Output of a DFT surrogate for known or invented materials

| Formula | Symmetry | System | Method | Surface energy [J/m2] |
|---|---|---|---|---|
| Fe-Co-Al compound Fe3Co4Al | R-3m | (01-12) facet | ML-r2SCAN | 2.8 |
| La21Sc14S5 (lanthanum scandium sulfide) | P-6 | (11-20) facet | ML-r2SCAN+rVV10 | 1.0 |
| Ca3C2 | Cmcm | (001) surface | ML-r2SCAN+rVV10 | 0.6 |
| Li2CdSiTe3S | Cm | (001) surface | ML-r2SCAN+rVV10 | 0.4 |
| AsV2O6 | P42/mnm | (101) surface | ML-r2SCAN | 0.8 |
| EuAl2 | Fd-3m | (111) surface | ML-r2SCAN | 1.1 |
| Nb2AlB6 (niobium aluminum boride) | P6/mmm | (10-11) facet | ML-r2SCAN+rVV10 | 2.4 |
| Zr-Fe-Rh compound Zr2Fe6Rh | C2/m | (26-1) facet | ML-r2SCAN | 2.4 |
| V-Sn-Mo-Pd compound V7SnMo2Pd3 | Pmma | (001) facet | ML-r2SCAN | 1.4 |
| Mg3Cu3AgSb4Pt9(101) | C2/m | - | ML-r2SCAN | 1.0 |
| Nb-Be-Bi compound NbBeBi | P4/nmm | (001) facet | ML-r2SCAN+rVV10 | 0.2 |
| ordered Ta0.75Nb0.25S2(10-14) | R-3m | - | ML-r2SCAN | 0.3 |